Surrogate-model predictions

surrogate HSE predicts that a vacancy–Si defect pair (V_C–Siᵢ) in beta-carborundum has a binding energy (positive if they attract) (v_C(+1) + Si_i(+2) → v_C–Si_i(+3)) of 2.49 eV.

ML-HSE predicts that As on Ga's site next to interstitial Cu in beta-Ga2O3 in C2/m has a binding energy (positive if they attract) (As_Ga(0) + Cu_i(+1) → As_Ga–Cu_i(+1)) of 0.44 eV.